Approximate values: calculated results with some random noise added.

Note that the approximate HSE06 binding energy (positive if they attract) (Cl_Te(+1) + H_i(-1) → Cl_Te–H_i(0)) for the Cl_Te–H_i pair in zinc blende ZnTe is 1.0 eV.
For interstitial F next to interstitial F in diamond cubic Si (Fd-3m), the binding energy (positive if they attract) (Fermi level at the conduction band's bottom) at the approximate HSE06 level of theory is about 0.5 eV.
Here the binding energy (positive if they attract) (Fermi level at mid-gap) for the Al_Hf–La_Hf pair in ferroelectric orthorhombic HfO2 is given by approximate HSE06 as 0.3 eV.
Based on approximate HSE06, the binding energy (positive if they attract) (Fermi level at mid-gap) for the C_S–Nb_W pair in 2H-WS2 (P6_3/mmc, hexagonal) is estimated at about -0.3 eV.
For the binding energy (positive if they attract) (Ge_Zr(0) + v_Zr(-2) → Ge_Zr–v_Zr(-2)) for Ge on Zr's site next to a vacancy of Zr in monoclinic ZrO2 (P21/c) (remark: the host may rearrange around Ge_Zr–v_Zr(-2); the host may rearrange around v_Zr(-2); v_Zr can rearrange into a lower defect), the approximate HSE06 value is 0.67 eV.
The table lists the approximate PBE0 binding energy (positive if they attract) (Mg_Si(-1) + N_O(0) → Mg_Si–N_O(-1)) for the Mg_Si–N_O pair in alpha-quartz SiO2 (P3_221, trigonal) (remark: Mg_Si–N_O can rearrange into a lower defect) as 0.81 eV.
According to approximate PBE0, the binding energy (positive if they attract) (Al_Mg(+1) + N_O(0) → Al_Mg–N_O(+1)) for the Al_Mg–N_O pair in rock salt MgO equals 0.24 eV.
For Ga on Sn's site next to Zn on Sn's site in rutile SnO2 (P42/mnm) (remark: the host may rearrange around Ga_Sn–Zn_Sn(0)), we find the approximate PBE0 binding energy (positive if they attract) (Ga_Sn(0) + Zn_Sn(0) → Ga_Sn–Zn_Sn(0)) to be 0.96 eV.
Entry for the Al_Si–Ge_Si pair in β-Si3N4 (remark: Al_Si–Ge_Si(-3) has rearranged away from the named sites; some electrons of Al_Si–Ge_Si(-3) may be the host's own): approximate r2SCAN binding energy (positive if they attract) (Al_Si(-1) + Ge_Si(-2) → Al_Si–Ge_Si(-3)) = about -0.95 eV.
The value we adopt for the approximate PBE0 binding energy (positive if they attract) (O_N(+1) + O_N(+1) → O_N–O_N(+2)) of the O_N–O_N pair in beta-Si3N4 (P6_3/m, hexagonal) is about -0.32 eV.
Entry for F on O's site next to Y on Hf's site in HfO2 (Pca21): approximate r2SCAN binding energy (positive if they attract) (F_O(+1) + Y_Hf(-1) → F_O–Y_Hf(0)) = 0.1 eV.
The table lists the approximate HSE06 binding energy (positive if they attract) (N_B(0) + v_B(-3) → N_B–v_B(-3)) for N on B's site next to a vacancy of B in h-BN (P63/mmc) (remark: the host may rearrange around N_B–v_B(-3); N_B–v_B(-3) may not be converged; v_B(-3) may not be converged; v_B can rearrange into a lower defect) as about 0.67 eV.
Approximate HSE06 puts the binding energy (positive if they attract) (Li_Mg(-1) + Ti_Mg(+2) → Li_Mg–Ti_Mg(+1)) for the Li_Mg–Ti_Mg pair in MgO (Fm-3m, cubic) at 0.75 eV.
The approximate HSE06 binding energy (positive if they attract) (Au_Si(0) + Ga_Si(-1) → Au_Si–Ga_Si(-1)) for the Au_Si–Ga_Si pair in diamond cubic Si is 0.70 eV.
For Si on Hf's site next to Ti on Hf's site in HfO2 (Pca21) (remark: Si_Hf–Ti_Hf(-4) may not be converged), the binding energy (positive if they attract) (Si_Hf(-2) + Ti_Hf(-2) → Si_Hf–Ti_Hf(-4)) expected from approximate r2SCAN is about 0.12 eV.
Going by approximate r2SCAN, the binding energy (positive if they attract) (N_Se(-1) + Ta_W(-1) → N_Se–Ta_W(-2)) for the N_Se–Ta_W pair in 2H-WSe2 should be -0.37 eV.
The binding energy (positive if they attract) (B_Si(-1) + vanadium_Si(0) → B_Si–vanadium_Si(-1)) for B on Si's site next to vanadium (V, which isn't a vacancy) on Si's site in 4H-SiC (P63mc), according to approximate r2SCAN, is -0.14 eV.
